crystal  symmetry  case  method  remark  result
IrSiS  P21/c  F_S, growth conditions most conducive to defect formation  ML-r²SCAN with HSE06 band edges  further charges may be stable  formation energy with the Fermi level at midgap 2.33 eV
(11-20)-oriented ordered Hf0.5Zr1.5C surface  P-3m1  -  ML-RPBE  -  *CO adsorption energy ΔE from RPBE -3.00 eV
BaRuB  P4/nmm  -  ML-DFT-r2SCAN  -  modulus of rigidity 18.3 GPa
(100)-oriented Y3RuSi3 surface  C2/m  -  ML-DFT-r2SCAN  -  E_vac − E_F 3.06 eV
Nb12FeAg3  Pmmm  -  ML-DFT-r2SCAN  -  predicted band-gap energy 0.00 eV
crystalline YRh on amorphous HfO2, interfacial oxygen 4.5 nm⁻²  -  -  ML-DFT-r2SCAN  a learned potential made the glass  unrelaxed work of separation 3.86 J m⁻²
MgB2C2  P2221  -  ML-DFT-PBEsol  -  bulk modulus K 154 GPa
ZnSc2O4  Pbcn  -  ML-DFT-r2SCAN  -  average electron effective mass 0.69 m_0